crystal, symmetry, case, theory, remark, result
rhombohedral Cr2O3(0001) on a trigonal SnS2(0001) substrate, -, -, ML-r2SCAN+rVV10, this method failed a lab check, work of separation per unit area 0.59 J/m2
Ag5P26Se59Te10 glass, -, -, ML-r2SCAN, a learned potential made the glass, static dielectric constant 14.9
Ti3Tc2In, No. 65, -, ML-r2SCAN, -, estimated band gap 0.00 eV
LaHfPt, No. 129, -, ML-r2SCAN, -, E_form -0.91 eV atom⁻¹
"LuTa on an amorphous ZrO2 substrate, with 2 O/nm² at the interface", -, -, ML-r2SCAN, a learned potential made the glass; this method failed a lab check, gate electrode EWF 3.54 eV
CoIr3B4, No. 187, -, ML-HSE06, -, E_form -0.21 eV atom⁻¹
Sr2RuSnO6, No. 146, -, ML-r2SCAN, -, me* 4.7 m_0
P-43m Cu3VSe4(110) on Fm-3m Mg2Ge(111), -, -, ML-r2SCAN+rVV10 with HSE06 band edges, -, barrier height for holes going from Cu3VSe4 to Mg2Ge -1.11 eV
FeIrSb5Te, No. 12, -, ML-PBEsol, -, shear modulus 67 GPa
NiAuGa, No. 12, -, ML-r2SCAN, -, estimated band gap 0.00 eV
Nb0.4Ti0.37B0.23O2.085 glass, -, -, ML-r2SCAN+rVV10, a learned potential made the glass, Young modulus 80 GPa
Ba2TaN3, No. 64, "(021)-oriented surface, from the bulk band edges", ML-HSE06, -, ionization energy 2.57 eV
TiCr6P4, P-6m2, -, ML-r2SCAN, -, shear modulus 101 GPa
Zr5Ga3Au3O16, No. 13, N_O, ML-HSE06, further charges may be stable, (+/0) charge transition level above the VBM 0.09 eV
C17H11Br2NO2, No. 2, -, ML-r2SCAN+rVV10, -, estimated band gap 2.49 eV
caesium uranyl nitrate, No. 167, -, ML-HSEsol, -, estimated band gap 4.84 eV